{"compound": "LaCo2GaO5", "space_group": "P2/m", "method": "ML-r2SCAN+U", "energy of formation [eV per atom]": -2.19}
{"compound": "KTmHfSe4", "space_group": "P-1, No. 2", "method": "ML-hybrid DFT (HSE06)", "remark": "4f levels left out", "estimated band gap [eV]": 2.12}
{"compound": "ScZrVB6", "space_group": "P-6m2", "method": "ML-DFT (r2SCAN)", "estimated band gap [eV]": 0.00}
{"compound": "AlGaAs (Al content 6.25%)/Al0.4375Ga0.5625As0.5P0.5 heterojunction, coherently strained to (001)-oriented Si", "method": "ML-HSE06 + spin-orbit coupling", "remark": "this method failed a lab check", "hole barrier from the first layer into the second [eV]": 0.52}
{"compound": "BaSrAs6", "space_group": "Cm", "method": "ML-r2SCAN+rVV10", "estimated band gap [eV]": 0.00}
{"compound": "Ca4Nb2O9", "space_group": "I4_1/amd, No. 141", "method": "ML-DFT (r2SCAN)", "remark": "without LO-TO splitting", "top optical phonon [cm⁻¹]": 831}
{"compound": "HfSiO4", "space_group": "I4_1/amd, No. 141", "system": "fluorine substitutional on oxygen", "method": "ML-DFT (r2SCAN)", "remark": "further charges may be stable", "transition level above valence band (0/-1) [eV]": 5.79}
{"compound": "Y6MnZnSe4 (103)", "space_group": "Immm, No. 71", "method": "ML-DFT (r2SCAN)", "work function [eV]": 3.11}